Estimated by a model fitted to DFT

Fm-3m Ca(110) on P21/c Sr2B2O5(100) / surrogate r2SCAN+rVV10 (remark: this method failed a lab check: work of separation) / ideal work of separation: 0.7 J/m2
P21/m TaSe3(10-1) on top of Pm-3m CsBr(110) / surrogate r2SCAN+rVV10 (remark: this method failed a lab check: work of separation) / ideal work of separation: 0.2 J/m2
R-3m RbErS2(10-11) on top of P42/mnm ZnF2(100) / surrogate r2SCAN+rVV10 / ideal work of separation: 0.8 J/m2
I4/mmm Ba3In2O6(001) on top of I-42d MgGeAs2(001) / surrogate r2SCAN+rVV10 / ideal work of separation: 1.2 J/m2
Pnma Nb2C(201) on top of Fm-3m YH2(111) / surrogate r2SCAN+rVV10 / ideal work of separation: 2.5 J/m2
Pmmn Cu3Sn(100) on top of P63/mmc Ta2AlC(0001) / surrogate r2SCAN+rVV10 / ideal work of separation: 3.8 J/m2
P21/c MoO2(100) on top of Cmcm SrSn(010) / surrogate r2SCAN+rVV10 / ideal work of separation: 1.3 J/m2
Zn(0001)/Ti-terminated Ti2SnC(0001) / surrogate r2SCAN+rVV10 (remark: this method has passed no lab check, and failed one on pairs that react) / ideal work of separation: 3.3 J/m2
P4/nmm LaCuOSe(100) on top of R-3m RbDyS2(10-14) / surrogate r2SCAN+rVV10 / ideal work of separation: 1.1 J/m2
P-6m2 TaN(11-20) on top of Fm-3m ZrB12(111) / surrogate r2SCAN+rVV10 / ideal work of separation: 4.5 J/m2
P63/mmc Nb2GaC(0001) on top of P-3m1 BaMg2P2(0001) / surrogate r2SCAN+rVV10 (remark: this method failed a lab check: work of separation) / ideal work of separation: 2 J/m2
I4/mcm CoSn2(110) on top of R-3m RbErS2(10-14) / surrogate r2SCAN+rVV10 (remark: this method failed a lab check: work of separation) / ideal work of separation: 0.7 J/m2
Ccce AuSn4(001) on top of I4/mmm WSi2(101) / surrogate r2SCAN+rVV10 / ideal work of separation: 1.5 J/m2
P63/mmc Cd(0001) on top of P-3m1 PdTe2(0001) / surrogate r2SCAN+rVV10 / ideal work of separation: 0.8 J/m2
Fm-3m Au(100) on top of Fm-3m Co2FeAl(100) / surrogate r2SCAN+rVV10 / ideal work of separation: 4 J/m2
I-4 Ni3P(100) on top of Immm V3B4(001) / surrogate r2SCAN+rVV10 / ideal work of separation: 5.1 J/m2
Fm-3m CdO(100) on I4/mmm XeF2(101) / surrogate r2SCAN+rVV10 / ideal work of separation: 0.4 J/m2
K(110) on MoB(112) (α-MoB structure) / surrogate r2SCAN+rVV10 (remark: this method has passed no lab check, and failed one on pairs that react) / ideal work of separation: 1.2 J/m2
Fm-3m Pt(111) on top of Pbcn BiVO4(010) / surrogate r2SCAN+rVV10 (remark: this method failed a lab check: work of separation) / ideal work of separation: 0.9 J/m2
P213 FeSi(110) on top of Pnma ThSe2(101) / surrogate r2SCAN+rVV10 / ideal work of separation: 1.2 J/m2
Fm-3m HoTe(100) on top of Pm-3m ZrIr3(110) / surrogate r2SCAN+rVV10 / ideal work of separation: 2.9 J/m2
Fm-3m NiSi2(111) on top of Fm-3m LiBr(100) / surrogate r2SCAN+rVV10 (remark: this method failed a lab check: work of separation) / ideal work of separation: 0.3 J/m2
P6/mmm ScB2(10-11) on top of Ibam Ba2ZnAs2(010) / surrogate r2SCAN+rVV10 (remark: this method failed a lab check: work of separation) / ideal work of separation: 0.9 J/m2
I4/mmm VNi3(112) on Pnma PbCl2(001) / surrogate r2SCAN+rVV10 (remark: this method failed a lab check: work of separation) / ideal work of separation: 1.2 J/m2
P-31c Ti6O(10-10) on P4/mmm FePt(001) / surrogate r2SCAN+rVV10 / ideal work of separation: 5.1 J/m2
Im-3m Fe(110) on Im-3m Li(100) / surrogate r2SCAN+rVV10 / ideal work of separation: 2.5 J/m2
I41md TaAs(103) on top of R-3m Ba2PCl(10-14) / surrogate r2SCAN+rVV10 (remark: this method failed a lab check: work of separation) / ideal work of separation: 0.8 J/m2
Fm-3m K2Te(110) on top of P63/mmc WSe2(0001) / surrogate r2SCAN+rVV10 / ideal work of separation: 0.3 J/m2
Cmcm YGe(010) on R-3m YOF(0001) / surrogate r2SCAN+rVV10 (remark: this method failed a lab check: work of separation) / ideal work of separation: 0.8 J/m2
I4/m Nb4N5(100) on Pm-3m Ni3Ge(100) / surrogate r2SCAN+rVV10 / ideal work of separation: 3.4 J/m2
P63/mmc NiAs(10-11) on top of P63/mmc Zr(0001) / surrogate r2SCAN+rVV10 / ideal work of separation: 4 J/m2
Ta(110) on WO2(100) (tugarinovite structure) / surrogate r2SCAN+rVV10 (remark: this method has passed no lab check, and failed one on pairs that react) / ideal work of separation: 3.3 J/m2